Mg$_{24}$La$_3$BaGe$_2$N$_6$ in P31m, trigonal; ML-r2SCAN; Debye temperature: 365 K